Machine-learning estimates, not calculations

surrogate r²SCAN+rVV10 run on NaCl-type ThGe(100) on tetragonal Nb5Se4(110) finished: ideal work of separation = 1.29 J/m^2
surrogate r²SCAN+rVV10 run on orthorhombic CuTe(001) on CsCl-type NdCd(100) finished: ideal work of separation = 1.86 J/m^2
surrogate r²SCAN+rVV10 run on Sc(0001) on TiSi(210) (FeB structure) (remark: this method has passed no lab check, and failed one on pairs that react) finished: ideal work of separation = 3.03 J/m^2
surrogate r²SCAN+rVV10 run on rock-salt HgPo(110) on α-Po(100) finished: ideal work of separation = 0.75 J/m^2
surrogate r²SCAN+rVV10 run on A15 Nb3Au(110) on hexagonal Mg(0001) finished: ideal work of separation = 2.63 J/m^2
surrogate r²SCAN+rVV10 run on Fm-3m CdF2(110) on Pnma Sb2S3(100) finished: ideal work of separation = 0.5 J/m^2
surrogate r²SCAN+rVV10 run on Ibam Na3AgO2(001) on Pnma BaI2(100) finished: ideal work of separation = 0.33 J/m^2
surrogate r²SCAN+rVV10 run on cubic ZnSe(110) on monoclinic La2Si2O7(011) finished: ideal work of separation = 0.56 J/m^2
surrogate r²SCAN+rVV10 run on rhombohedral NaNO3(10-11) on rhombohedral Ba2BiSbO6(11-20) finished: ideal work of separation = 0.45 J/m^2
surrogate r²SCAN+rVV10 run on orthorhombic BiInO3(010) on cubic BaSnO3(110) finished: ideal work of separation = 2.63 J/m^2
surrogate r²SCAN+rVV10 run on tetragonal Hf3Si2(100) on rhombohedral RbHoO2(10-14) (remark: this method failed a lab check: work of separation) finished: ideal work of separation = 1.81 J/m^2
surrogate r²SCAN+rVV10 run on cubic TmAu(111) on rhombohedral Y2C(10-14) finished: ideal work of separation = 2.04 J/m^2
surrogate r²SCAN+rVV10 run on hexagonal TaB2(10-11) on trigonal SrMg2Sb2(0001) (remark: this method failed a lab check: work of separation) finished: ideal work of separation = 1.28 J/m^2
surrogate r²SCAN+rVV10 run on cubic Cu3Au(100) on bcc Ra(100) finished: ideal work of separation = 1.57 J/m^2
surrogate r²SCAN+rVV10 run on trigonal ZrTe2(0001) on hexagonal K3Bi(0001) (remark: this method failed a lab check: work of separation) finished: ideal work of separation = 0.52 J/m^2
surrogate r²SCAN+rVV10 run on P21/m ZrTe3(001) on I41/amd YSi2(101) finished: ideal work of separation = 0.99 J/m^2
surrogate r²SCAN+rVV10 run on tetragonal Y2BiO2(101) on cubic YMg(110) finished: ideal work of separation = 1.63 J/m^2
surrogate r²SCAN+rVV10 run on bcc Na(110) on orthorhombic LaYO3(110) (remark: this method failed a lab check: work of separation) finished: ideal work of separation = 0.63 J/m^2
surrogate r²SCAN+rVV10 run on bcc V(110) on orthorhombic KO(111) (remark: this method failed a lab check: work of separation) finished: ideal work of separation = 0.47 J/m^2
surrogate r²SCAN+rVV10 run on hexagonal K3Sb(0001) on cubic Na2S(111) finished: ideal work of separation = 0.31 J/m^2
surrogate r²SCAN+rVV10 run on hexagonal YGa2(11-20) on monoclinic NbSb2(001) finished: ideal work of separation = 2.27 J/m^2
surrogate r²SCAN+rVV10 run on tetragonal PrOCl(001) on tetragonal CaO2(001) finished: ideal work of separation = 0.28 J/m^2
surrogate r²SCAN+rVV10 run on trigonal Ta2C(0001) on cubic ScAl3(100) finished: ideal work of separation = 4.17 J/m^2
surrogate r²SCAN+rVV10 run on fluorite-type DyH2(111) on rhombohedral Sb2TeSe2(0001) (remark: this method failed a lab check: work of separation) finished: ideal work of separation = 0.78 J/m^2